# Approximate values from a learned model (not simulated directly)

When TaTi2Ge in Cmcm is calculated with ML-r2SCAN, the ħω_p is 3.15 eV.